README: all listed values are machine-learned estimates of what the stated method would give and should not be cited as calculations or measurements. Some random noise has been added.

As for antimony occupying one Si site at the buried interface of vanadium-covered SiGe (001) (remark: an idealized interface), the interface segregation energy (referenced to the dopant inside the semiconductor, negative if the best interface site attracts it) with ML-DFT-r2SCAN comes out at -0.39 eV.
If ML-DFT-r2SCAN is used for titanium at an interstitial site placed at the a-HfO₂-on-germanium (001) interface (remark: an idealized interface; a learned potential made the glass), the resulting interface segregation energy (referenced to the dopant inside the semiconductor, negative if the best interface site attracts it) is -3.9 eV.
The table lists the ML-DFT-r2SCAN segregation energy (minimum dopant energy over interface sites minus its energy within the semiconductor) for chromium at an interstitial site sitting between the zirconium monogermanide film and the SiGe (110) surface (remark: an idealized interface) as -2.51 eV.
Result for an interstitial boron atom at the silicon (001) face beneath a layer of lanthanum (remark: an idealized interface), ML-DFT-r2SCAN level, best-site segregation energy: -3.8 eV.
In the case of interstitial vanadium at the interface of iridium on SiGe (110) (remark: an idealized interface), the best-site segregation energy from ML-DFT-r2SCAN is -1.87 eV.
Estimated solute segregation energy (energy with the dopant at its preferred interface site less that with it in the semiconductor) for one tantalum atom in an interstitial position at the interface of cadmium on silicon (111) (remark: an idealized interface) (ML-DFT-r2SCAN): about -1.3 eV.
The ML-DFT-r2SCAN segregation energy per atom (most stable interface position minus a position inside the semiconductor) for interstitial tungsten at the interface of Rh₂Ge on silicon (001) (remark: an idealized interface) is -3.1 eV.
The ML-DFT-r2SCAN functional places the best-site segregation energy (interface minus semiconductor interior) for the Rh₂Sn/silicon (111) interface with arsenic at a site normally held by Si (remark: an idealized interface) at about -0.6 eV.
Applied to an interface between lithium and SiGe (001) containing a substitutional carbon atom (remark: an idealized interface), ML-DFT-r2SCAN gives the interfacial segregation energy (energy at the preferred interface site, taking the semiconductor interior as zero) as about -0.41 eV.
Within the ML-DFT-r2SCAN approximation, the dopant segregation energy (positive if the dopant prefers the semiconductor interior to every interface site) for substitutional tellurium at the interface of europium disilicide on silicon (110) (remark: an idealized interface) takes the value -2.95 eV.
With the ML-DFT-r2SCAN functional, the minimum segregation energy (interface minus semiconductor interior, at the most favourable site) for an interstitial sodium atom at the plane of contact between rhodium ditelluride and germanium (110) (remark: an idealized interface) works out to about -1.4 eV.
The ML-DFT-r2SCAN prediction for the minimum segregation energy (interface minus semiconductor interior, at the most favourable site) of an interstitial copper atom in the interfacial region of antimony (arsenic type)/SiGe (001) (remark: an idealized interface) is -1.9 eV.
